# Properties predicted by machine learning for real and hypothetical materials

| Formula | Symmetry | Case | Theory | Remark | Result |
|---|---|---|---|---|---|
| ordered Ga0.75Al0.25P | I-42m, tetragonal | - | ML-r2SCAN, of the electrons alone, at long wavelengths | - | refractive index 2.99 |
| C2Zn2Ag | P4/mbm | - | ML-DFT-r2SCAN | - | L* (CIELAB colour) 67.1 |
| Cl5Fr2PbS | I4mm, tetragonal | - | ML-r2SCAN+rVV10 | - | in-plane electron effective mass m*ab 2.11 m_0 |
| Cu4Ga2GePtS10 | P4/mmm, tetragonal | - | ML-r2SCAN+rVV10 | - | electronic DOS g(EF) 0.429 per eV per atom |
| MoSiTa2 | R-3m, rhombohedral | - | ML-DFT-r2SCAN | - | stiffness coefficient c44 112.0 GPa |
| Br6Cs2LiSc | P-3m1, trigonal | - | ML-r2SCAN with spin–orbit coupling | - | valence-band spin splitting 0.00 meV |
| Yb2Al3Si | Fmmm | - | ML-DFT-r2SCAN | - | Im ε_inter at ħω = 5 eV 7.11 |
| O6Se2Ti | P21/c, monoclinic | at 300 K | ML-DFT-r2SCAN | - | κ-weighted median phonon speed 1.96 km/s |
| BGeNi6 | P4/mmm, tetragonal | - | ML-DFT-r2SCAN | - | saturation magnetic polarisation Js 0.122 T |
| CoMoO9Tb3 | P63, hexagonal | (10-10) surface plane | ML-DFT-r2SCAN | - | energy of occupied surface states above the valence band maximum 0.502 eV |
| Mo2Be3Si | P63/mmc | - | ML-SCAN | - | electronic DOS g(EF) 0.342 per eV per atom |
| Ge3STe2 | P3m1, trigonal | at 300 K | ML-r2SCAN+rVV10 | - | lattice thermal conductivity along the c axis 1.05 W/(m K) |
| Mg3Pt2RhY3 | P-62m, hexagonal | - | ML-DFT-r2SCAN | - | Im ε_inter at ħω = 1.5 eV 22.0 |
| F15Ti3Tl | R-3c, rhombohedral | at 300 K | ML-DFT-r2SCAN | - | κ-weighted median phonon speed 1.93 km/s |
| La3Rh2Y | P21/c, monoclinic | - | ML-DFT-r2SCAN | - | reflectivity (450 nm) 47.8 % |
| Cu4Se4Ti | P-43m, cubic | - | ML-DFT-r2SCAN | - | saturation magnetic polarisation Js 0.006 T |
| PuGa | Cmcm | - | ML-DFT-r2SCAN | - | Im ε_inter at ħω = 5 eV 9.2 |
| amorphous Zn50Se23W19Ga8 oxide | - | - | ML-r2SCAN+rVV10 | a learned potential made the glass | average cation CN 4.49 |
| Pt4Rh5Ta | P4/mmm, tetragonal | - | ML-DFT-r2SCAN | - | stiffness coefficient c12 171 GPa |
| Ga3Fe6PdPtW | P3 | - | ML-DFT-r2SCAN | - | reflectivity (450 nm) 51.9 % |
| CoI6MgNi | P-31c, trigonal | - | ML-r2SCAN+U | - | Curie–Weiss temperature -13 K |
| Ag4Nb2SnY | R-3m, rhombohedral | - | ML-DFT-r2SCAN | - | imaginary permittivity ε″ at 633 nm 20.8 |
| CaGePd5 | P-6m2, hexagonal | - | ML-DFT-r2SCAN | - | reflectivity (550 nm) 55.9 % |
| Ba2MnOs2SeO9 | Pm | - | ML-r2SCAN+rVV10 shifted to the HSE06 gap | - | α at 589 nm (direct transitions only) 5.6 per μm |
| Bi4Pd3 | C2/m, monoclinic | - | ML-r2SCAN+rVV10 | - | Im ε_inter at ħω = 5 eV 5.88 |
| O6Rb2SnTe | Pnn2, orthorhombic | - | ML-DFT-r2SCAN | - | max. longitudinal piezo voltage constant g 11 mV m/N |
| ordered Hg0.75Mg0.25S | Pmn21, orthorhombic | - | ML-r2SCAN+rVV10 | - | F_vib(1000 K) -458 meV atom⁻¹ |
| In5Ni3 | C2/m, monoclinic | - | ML-DFT-r2SCAN | - | worst-axis ρ0λ 18.8 ×10⁻¹⁶ Ω m² |
| Ba3OTi | Pm-3m, cubic | (110) surface plane | ML-r2SCAN+rVV10 | - | average surface stress (fxx + fyy)/2 (positive in tension) 0.47 N/m |
| Sr4Bi2O | I4mm | - | ML-r2SCAN+rVV10 | - | maximum phonon frequency 354 1/cm |
| Mg2Ga2Sn | P4/mbm | - | ML-DFT-r2SCAN | - | DOS(EF) 0.362 per eV per atom |
| Ba2BiTaS6 | C2/m | - | ML-DFT-r2SCAN | - | zero-point energy 28.4 meV atom⁻¹ |